{"compound": "melt-quenched amorphous indium-germanium-silicon-selenium (9 at.% In, 38 at.% Ge, 13 at.% Si and 40 at.% Se)", "method": "ML-r2SCAN with HSE06's shift", "remark": "a learned potential made the glass; this method failed a lab check", "estimated E_Tauc [eV]": 0.71}
{"compound": "melt-quenched amorphous Ta₂₂.₂Si₄.₇Nb₂.₃O₇₀.₈", "method": "ML-r2SCAN with HSE06's shift", "remark": "a learned potential made the glass; this method failed a lab check", "estimated E_Tauc [eV]": 4.64}
{"compound": "melt-quenched amorphous germanium-antimony-tellurium (14 at.% Ge, 35 at.% Sb and 51 at.% Te)", "method": "ML-r2SCAN with HSE06's shift", "remark": "a learned potential made the glass; this method failed a lab check", "estimated E_Tauc [eV]": 0.53}
{"compound": "amorphous La66Cu26Si4Zr4 oxide", "method": "ML-r2SCAN with HSE06's shift", "remark": "a learned potential made the glass; this method failed a lab check", "estimated E_Tauc [eV]": 4.14}
{"compound": "amorphous Si55Al27Zn18 oxide", "method": "ML-r2SCAN with HSE06's shift", "remark": "a learned potential made the glass; this method failed a lab check", "estimated E_Tauc [eV]": 5.13}
{"compound": "melt-quenched amorphous B₃₂.₄Y₇.₆O₆₀", "method": "ML-r2SCAN with HSE06's shift", "remark": "a learned potential made the glass; this method failed a lab check", "estimated E_Tauc [eV]": 6.93}
{"compound": "57.1SiO2–32.7BaO–8.2ZrO2–2Al2O3 glass (mol%)", "method": "ML-r2SCAN with HSE06's shift", "remark": "a learned potential made the glass; this method failed a lab check", "estimated E_Tauc [eV]": 5.92}
{"compound": "melt-quenched amorphous Ge₂₄.₇Lu₅.₅Zr₄.₁O₆₅.₈", "method": "ML-r2SCAN with HSE06's shift", "remark": "a learned potential made the glass; this method failed a lab check", "estimated E_Tauc [eV]": 4.71}
{"compound": "melt-quenched amorphous Zr₁₆Ti₉.₇Hf₇.₇O₆₆.₇", "method": "ML-r2SCAN with HSE06's shift", "remark": "a learned potential made the glass; this method failed a lab check", "estimated E_Tauc [eV]": 4.36}
{"compound": "melt-quenched amorphous hafnium-tellurium-selenium (28 at.% Hf, 65 at.% Te and 7 at.% Se)", "method": "ML-r2SCAN with HSE06's shift", "remark": "a learned potential made the glass; this method failed a lab check", "estimated E_Tauc [eV]": 1.24}
{"compound": "melt-quenched amorphous molybdenum-germanium-selenium (47 at.% Mo, 8 at.% Ge and 45 at.% Se)", "method": "ML-r2SCAN with HSE06's shift", "remark": "a learned potential made the glass; this method failed a lab check", "estimated E_Tauc [eV]": 2.01}
{"compound": "melt-quenched amorphous Si₁₉.₆B₁₀.₈Y₈.₁O₄₉.₂N₁₂.₃", "method": "ML-r2SCAN with HSE06's shift", "remark": "a learned potential made the glass; this method failed a lab check", "estimated E_Tauc [eV]": 5.36}
{"compound": "Si0.76La0.21Zr0.03O1.048N0.564 glass", "method": "ML-r2SCAN with HSE06's shift", "remark": "a learned potential made the glass; this method failed a lab check", "estimated E_Tauc [eV]": 4.63}
{"compound": "melt-quenched amorphous Zr₂₇.₃Mg₉.₁O₆₃.₆", "method": "ML-r2SCAN with HSE06's shift", "remark": "a learned potential made the glass; this method failed a lab check", "estimated E_Tauc [eV]": 5.22}
{"compound": "amorphous Al69P31 oxide", "method": "ML-r2SCAN with HSE06's shift", "remark": "a learned potential made the glass; this method failed a lab check", "estimated E_Tauc [eV]": 6.51}
{"compound": "amorphous Ge73B27 oxynitride with 6% N", "method": "ML-r2SCAN with HSE06's shift", "remark": "a learned potential made the glass; this method failed a lab check", "estimated E_Tauc [eV]": 4.84}
{"compound": "melt-quenched amorphous Bi₂₅.₁Zr₁₂.₄O₆₂.₅", "method": "ML-r2SCAN with HSE06's shift", "remark": "a learned potential made the glass; this method failed a lab check", "estimated E_Tauc [eV]": 3.32}
{"compound": "melt-quenched amorphous Al₂₅.₈Sr₈.₆La₄.₅Nb₂O₅₉.₁", "method": "ML-r2SCAN with HSE06's shift", "remark": "a learned potential made the glass; this method failed a lab check", "estimated E_Tauc [eV]": 5.12}
{"compound": "melt-quenched amorphous Al₁₅.₇Ge₁₀.₇Mg₆.₉Si₅O₆₁.₈", "method": "ML-r2SCAN with HSE06's shift", "remark": "a learned potential made the glass; this method failed a lab check", "estimated E_Tauc [eV]": 4.76}
{"compound": "melt-quenched amorphous silver-antimony-selenium (27 at.% Ag, 27 at.% Sb and 46 at.% Se)", "method": "ML-r2SCAN with HSE06's shift", "remark": "a learned potential made the glass; this method failed a lab check", "estimated E_Tauc [eV]": 0.98}
{"compound": "melt-quenched amorphous W₁₅.₉Sr₁₀.₂Si₇.₈O₅₁.₆N₁₄.₆", "method": "ML-r2SCAN with HSE06's shift", "remark": "a learned potential made the glass; this method failed a lab check", "estimated E_Tauc [eV]": 3.82}
{"compound": "melt-quenched amorphous Ti₂₃Zn₁₁.₁Hf₃O₆₃", "method": "ML-r2SCAN with HSE06's shift", "remark": "a learned potential made the glass; this method failed a lab check", "estimated E_Tauc [eV]": 4.08}
{"compound": "melt-quenched amorphous Al₁₈B₁₂.₃Si₈.₁O₆₁.₆", "method": "ML-r2SCAN with HSE06's shift", "remark": "a learned potential made the glass; this method failed a lab check", "estimated E_Tauc [eV]": 6.64}
{"compound": "amorphous Y53La47 oxide", "method": "ML-r2SCAN with HSE06's shift", "remark": "a learned potential made the glass; this method failed a lab check", "estimated E_Tauc [eV]": 5.06}
{"compound": "melt-quenched amorphous Al₂₆.₉Si₇.₉Ta₂.₆O₆₂.₆", "method": "ML-r2SCAN with HSE06's shift", "remark": "a learned potential made the glass; this method failed a lab check", "estimated E_Tauc [eV]": 5.54}
{"compound": "amorphous B37Si31Ca19Nb13 oxide", "method": "ML-r2SCAN with HSE06's shift", "remark": "a learned potential made the glass; this method failed a lab check", "estimated E_Tauc [eV]": 4.81}
{"compound": "melt-quenched amorphous Ga₁₄Zn₁₃.₃W₉.₆O₆₃.₁", "method": "ML-r2SCAN with HSE06's shift", "remark": "a learned potential made the glass; this method failed a lab check", "estimated E_Tauc [eV]": 4.07}
{"compound": "melt-quenched amorphous Hf₁₉Ti₈.₆La₆.₉O₆₅.₅", "method": "ML-r2SCAN with HSE06's shift", "remark": "a learned potential made the glass; this method failed a lab check", "estimated E_Tauc [eV]": 4.46}
{"compound": "amorphous Hf54Si17La15B14 oxide", "method": "ML-r2SCAN with HSE06's shift", "remark": "a learned potential made the glass; this method failed a lab check", "estimated E_Tauc [eV]": 5.80}
{"compound": "amorphous Ge35Ta19Te28Se18", "method": "ML-r2SCAN with HSE06's shift", "remark": "a learned potential made the glass; this method failed a lab check", "estimated E_Tauc [eV]": 1.09}
{"compound": "melt-quenched amorphous indium-antimony-tellurium (23 at.% In, 4 at.% Sb and 73 at.% Te)", "method": "ML-r2SCAN with HSE06's shift", "remark": "a learned potential made the glass; this method failed a lab check", "estimated E_Tauc [eV]": 0.75}
{"compound": "melt-quenched amorphous germanium-tellurium-selenium (36 at.% Ge, 32 at.% Te and 32 at.% Se)", "method": "ML-r2SCAN with HSE06's shift", "remark": "a learned potential made the glass; this method failed a lab check", "estimated E_Tauc [eV]": 0.77}